# Approximate values from a learned model (not simulated directly)

Q: What does ML-DFT (r2SCAN) give for the crystalline Sr/Al₂O₃ interface (remark: a learned potential made the glass)?
A: The W_sep (unrelaxed) is 2.72 J m⁻².

Task: estimate the ML-r2SCAN+U+rVV10 result for VO₃H₂ (space group C2/c, No. 15).
Answer: modulus of rigidity 47.9 GPa

Q: What does ML-DFT (r2SCAN) give for MnMoB₃ (space group Cmcm, No. 63)?
A: The bulk resistivity at room temperature is 20.4 μΩ cm.

Task: estimate the ML model of a learned potential result for a-Se₀.₇₉S₀.₂₁.
Answer: mass density ρm 3.65 g/cm3

Q: What does ML-DD-RSH-CAM give for a missing C atom (v_C) in C₆H₆SbKO₃S (space group P2₁/c, No. 14) (remark: further charges may be stable)?
A: The (+/0) charge transition level above the VBM is 0.97 eV.

Q: What does ML-r2SCAN+rVV10 give for the ZrSrCs₂Se₄ (100) surface (space group C2/c, No. 15)?
A: The IP is 4.25 eV.

Task: estimate the ML-r2SCAN+rVV10 result for C₁₄H₁₅N₅O₄ (space group P-1, No. 2).
Answer: hole effective mass mh* 10.0 m0

Q: What does ML-r2SCAN+rVV10 with HSE06 band edges give for the CaSnO₃(001) (orthorhombic perovskite structure)/Be(0001) interface?
A: The φBn is 0.23 eV.

Task: estimate the ML-DFT (r2SCAN) result for AlRh6Co (space group Fm-3m).
Answer: modulus of rigidity 121 GPa

Task: estimate the ML-DFT (r2SCAN) result for the PtAl₂ (001) surface (space group Pnma, No. 62).
Answer: work function φ 4.17 eV

Task: estimate the ML-r2SCAN+rVV10 with HSE06 band edges result for monolayer BiOCl on NbC(100) (remark: this method failed a lab check).
Answer: φBn -0.45 eV

Q: What does an ML model of a dielectric-dependent hybrid+SOC give for the La₀.₅Bi₀.₅Al₀.₇₅In₀.₂₅O₃/LaAl₀.₅Sc₀.₅O₃ heterojunction on a (001) SrHfO₃ substrate (remark: this method failed a lab check)?
A: The valence-band offset (La₀.₅Bi₀.₅Al₀.₇₅In₀.₂₅O₃ minus LaAl₀.₅Sc₀.₅O₃) is 0.25 eV.

Q: What does ML-DFT (r2SCAN) give for the Sn₇Ni₅ (112) surface (space group I4mm, No. 107)?
A: The surface energy σ is 0.85 J m⁻².

Q: What does ML-DFT (r2SCAN) give for Zn₂Cu₄La (space group I4/mmm, No. 139)?
A: The plasma energy ħω_p is 4.86 eV.

Q: What does ML-DFT (r2SCAN) give for Na2CaThSe4 (space group P2/m)?
A: The average electron effective mass is 0.73 m0.

Q: What does ML-r2SCAN+rVV10 give for Se₁₀H₁₀ClPO (space group P2₁, No. 4)?
A: The E_form is -0.29 eV per atom.